A fitted model's guesses for known or invented materials (not simulated directly):

When the Ga0.25Al0.75As/Ga0.5Al0.5P interface on a (110) GaAs substrate is calculated with ML-HSE06 + SOC (remark: this method failed a lab check), the ΔEv (Al0.75Ga0.25As relative to Al0.5Ga0.5P) is 0.21 eV.

We ran ML-PBEsol on Li5TaAlFeH9I6 in P-1 and found that its estimated Eg is 0.65 eV.

When Fm-3m Rb2O(100) on R-3m Bi2Se3(0001) is calculated with ML-r2SCAN+rVV10 (remark: this method failed a lab check), the W_sep is 0.47 J m-2.

When Cu vacancy hopping in YMgCuP2 in P3m1, no. 156 (ion charge: 1, path: the easiest) is calculated with ML-HSE06 on a learned potential's paths, the migration energy barrier is 1.06 eV.